# Machine-learning estimates for materials that may not exist

crystal  space group  case  theory  tunnelling contribution as a percentage of thermal conductivity
NdCrSe3  Pnma  at 300 K  ML-DFT (r2SCAN)  5
B1 Ca1 Ga1 O4  #37  at T = 300 K  ML-DFT (r2SCAN)  12
F1 H3 Sr2  #164  at T = 300 K  ML-DFT (r2SCAN)  7
Cd1 Cu2 Se3 Si1 Sn1  #7  at T = 300 K  ML-r2SCAN+rVV10  7
Cd1 O4 Sn1 Zn1  #55  at T = 300 K  ML-DFT (r2SCAN)  7
C2 Cs2 Eu1 O6  #166  at T = 300 K  ML-DFT (r2SCAN)  20
Ge2 O4 Zn1  #88  at T = 300 K  ML-r2SCAN+U  11
Fe17 O18  #1  at T = 300 K  ML-r2SCAN+U  16
H6 Mg1 Sr2  #164  at T = 300 K  ML-DFT (r2SCAN)  4
Ca2 Hf1 O6 Ru1  #12  at T = 300 K  ML-r2SCAN+U  6
Pb2Mo3O8  P-1  at 300 K  ML-r2SCAN+U  11
Hg2MoF8  C2/m  at 300 K  ML-r2SCAN+U  25
Bi1 Ca1 Ga2 O6  #148  at T = 300 K  ML-DFT (r2SCAN)  13
B1 In1 O10 P2 Zn2  #11  at T = 300 K  ML-r2SCAN+U  15
H7 Li1 Mg2 Ru1  #194  at T = 300 K  ML-r2SCAN+rVV10  6
Al1 Ga2 La1 O6  #148  at T = 300 K  ML-DFT (r2SCAN)  10
Si₃Ge₂H₁₀C₅  #2  at T = 300 K  ML-DFT (r2SCAN)  11
NaCo2Ni2Bi3O10  Cmmm  at 300 K  ML-DFT (r2SCAN)  17
Bi2 Cl1 O4 Pr1  #123  at T = 300 K  ML-DFT (r2SCAN)  4
Mg5 O8 V3  #166  at T = 300 K  ML-r2SCAN+U  2
RbCoOSe  P63mc  at 300 K  ML-DFT (r2SCAN)  2
B6 Ga1 O18 Sc1 Sr6  #148  at T = 300 K  ML-DFT (r2SCAN)  16
Pd3 S8 Sr2  #166  at T = 300 K  ML-DFT (r2SCAN)  3
Cl1 H2 O2 Y1  #11  at T = 300 K  ML-r2SCAN+rVV10  6
ordered In₀.₂₅Ga₀.₇₅Te  #160  at T = 300 K  ML-DFT (r2SCAN)  1
Al1 Cs2 Ga1 Se4  #5  at T = 300 K  ML-r2SCAN+rVV10  14
Na2 O12 Sb4 Sr1  #125  at T = 300 K  ML-DFT (r2SCAN)  14
As1 Se3 Y3  #72  at T = 300 K  ML-DFT (r2SCAN)  4
Mg2 O7 P2  #14  at T = 300 K  ML-DFT (r2SCAN)  9
Al2 Mg1 S4  #166  at T = 300 K  ML-r2SCAN+rVV10  1
colquiriite LiCaAlF₆  -  at T = 300 K  ML-DFT (r2SCAN)  14
Be1 S1 Se1 Zn1  #9  at T = 300 K  ML-DFT (r2SCAN)  1